Estimates, from a fitted model

# ML-estimated elastic constant C12 [GPa]; ML-estimated elastic modulus E [GPa]; ML-estimated formation enthalpy [eV per atom]
Fe0.8V0.2: 100 210 -0.05
Mn0.98Zn0.0099Ni0.0001Ca0.01CO3: 100 120 -1.86
PrRb4BrCl6: 9 20 -2.39
Zn0.9Cd0.1S: 58 80 -1.02
Ce0.64Y0.36: 19 36 -0.07
Ta0.74Fe0.26: 130 260 -0.07
Sb4.18Te2.82Mo3: 62 140 -0.20
Mn2.43Fe0.47Ca0.1128Cu0.0072Al1.98Si3O12: 110 230 -2.93